Machine-learning estimates, not calculations

tetragonal SrTiO3, complex of iron in place of one titanium atom and molybdenum in place of one titanium atom / surrogate HSE06 (remark: shallow levels aren't counted) / thermodynamic -1/-2 level above the valence band: 3.22 eV
monoclinic HfO2, Al on the Hf site next to substitutional As on the O sublattice / ML-estimated HSE06 (remark: shallow levels aren't counted) / +4/+2 ionization level above the VBM: 2.06 eV